Machine-learning estimates, not calculations

formula & theory & remark & interfacial work of separation [J/m2] \\
\hline
Fm-3m ThP(100) on Pm-3m SrTl(110) & surrogate r²SCAN+rVV10 & - & 1.08 \\
L21 Co₂FeAl (111) grown on cubic TiIr₃ (111) & surrogate r²SCAN+rVV10 & - & 4.12 \\
interface between Ba (110) and Ta₂C (0001) & surrogate r²SCAN+rVV10 & this method has passed no lab check, and failed one on pairs that react & 1.88 \\
tetragonal Sn (100) grown on rhombohedral InF₃ (011̄2) & surrogate r²SCAN+rVV10 & this method failed a lab check: work of separation & 0.72 \\
orthorhombic VB (010) grown on monoclinic Pt₃Si (111̄) & surrogate r²SCAN+rVV10 & - & 4.45 \\
rhombohedral PdCoO₂ (0001) grown on hexagonal K₃P (101̄0) & surrogate r²SCAN+rVV10 & this method failed a lab check: work of separation & 1.96 \\
interface between CuPd (110) and Ta-terminated TaB₂ (0001) & surrogate r²SCAN+rVV10 & this method has passed no lab check, and failed one on pairs that react & 4.85 \\
rock-salt ThP (100) grown on hexagonal Ru (101̄1) & surrogate r²SCAN+rVV10 & - & 3.46 \\